Crystal; Symmetry; Case; Functional; Remark; E(+/0) - E_VBM [eV]
tetragonal CuGaMg2S4; I-4; Mg(Cu) defect; ML-HSE06; further charges may be stable; 2.95